formula, symmetry, functional, Poisson ratio (ν)
Ag4BaSe3, "Cmcm, No. 63", ML-DFT-r2SCAN, 0.377
Ga4RhFe2Ba, "R-3m, No. 166", ML-DFT-r2SCAN, 0.271
Y4MgAl4ZnPdAu8, Cm, ML-DFT-r2SCAN, 0.351
CuLa2S4, "P21/c, No. 14", ML-DFT-r2SCAN, 0.310
LaYAu4, C2/m, ML-DFT-r2SCAN, 0.375
AlNi2YC, "Cmcm, No. 63", ML-DFT-r2SCAN, 0.308
Ba2S6GaIn, "C2/m, No. 12", ML-DFT-r2SCAN, 0.325
NbTiO3N, "P1, No. 1", ML-r2SCAN+rVV10, 0.315
Mn16VTe24RhS4, "P-6m2, No. 187", ML-DFT-r2SCAN, 0.292
AgAcSe2, "Cmmm, No. 65", ML-r2SCAN+rVV10, 0.333
Ga2NiCr, "P4/mmm, No. 123", ML-DFT-r2SCAN, 0.280
Tm10Ba2P3S14O6, "Pmm2, No. 25", ML-r2SCAN+rVV10, 0.289
O5Al2As, "I4/mcm, No. 140", ML-DFT-r2SCAN, 0.273
Bi2GaPd2, C2/m, ML-DFT-r2SCAN, 0.368
CoAgZn, P-62m, ML-DFT-r2SCAN, 0.355
MgGa2Ba2, "Cmcm, No. 63", ML-DFT-r2SCAN, 0.256